According to ML-HSE06, the (331) surface of BaF2 in Fm-3m (from the bulk band edges) has an ionization potential (IP) of 8.39 eV. According to ML-HSE06, the (21-31) surface of Sr4RhNbO8 in R3c (from the bulk band edges) has an ionization potential (IP) of 4.65 eV. According to ML-HSE06, the (10-11) surface of ThAcO2N in P-3m1 (from the bulk band edges) has an ionization potential (IP) of 3.90 eV. At the ML-HSE06 level, the (010) surface of vanadium trioxide in Cmcm (from the bulk band edges) shows an ionization potential (IP) of 6.27 eV.